Estimated by a model fitted to DFT

Within ML-estimated HSE06, the H-Mn pair (H_i–Mn_i) in aluminum nitride (AlN) is found to have an association energy (energy cost of separating the pair) for H_i^• + Mn_i^•• ⇌ (H_i–Mn_i)^••• of -0.8 eV.
Within ML-predicted HSE06, the Ga-S pair (Ga_O–S_O) in α-quartz germanium dioxide (remark: shallow levels aren't counted) is found to have a charge-state transition level (3+/+) referenced to the VBM of 2.02 eV.
Within surrogate HSE06, Al on Ca's site next to N on F's site in CaF2 (Fm-3m) is found to have an association energy (energy cost of separating the pair) for Al_Ca^• + N_F^• ⇌ (Al_Ca–N_F)^•• of 0.64 eV.
Within surrogate HSE06, an oxygen divacancy (V_O–V_O) in monoclinic zirconia (remark: shallow levels aren't counted) is found to have a charge-state transition level (4+/3+) under the CBM of 1.77 eV.
Within ML-estimated HSE06, V_O-mediated P_O diffusion in zinc oxide (ZnO) (singly positive) is found to have a migration barrier of 1.91 eV.
The Sn-Ti pair (Sn_Ga–Ti_Zn) in IGZO (InGaZnO4) (P2/m) (compositionally ordered alloy) was studied in ML-estimated HSE06, where its association energy (energy cost of separating the pair) for neutral pair from neutral constituents equals -0.6 eV.
The La-Ni pair (La_Hf–Ni_i) in monoclinic hafnium oxide was studied in ML-HSE06, where its association energy (energy cost of separating the pair) for E_F at midgap equals 0.51 eV.
Within surrogate HSE06, Lu migration by the interstitial mechanism in YOF (R-3m) (rhombohedral, charge +3) is found to have a migration barrier of 2.28 eV.
Li on Zn's site next to P on Zn's site in zinc-blende ZnSe (F-43m) was studied in ML-estimated HSE06, where its association energy (energy cost of separating the pair) for Li_Zn′ + P_Zn^• ⇌ (Li_Zn–P_Zn)^× equals 0.56 eV.
Within ML-HSE06, the Ag-N pair (Ag_C–N_C) in carbon (C) (Fd-3m) is found to have an association energy (energy cost of separating the pair) for E_F at midgap of 4.66 eV.
Within surrogate r²SCAN, migration of the Ta interstitial in orthorhombic disilicon dinitride oxide (Cmc21) (triply positive) is found to have a migration barrier of 1.23 eV.
Within estimated r²SCAN, migration of the Au interstitial in zinc telluride (ZnTe) (singly positive) is found to have a migration barrier of 0.37 eV.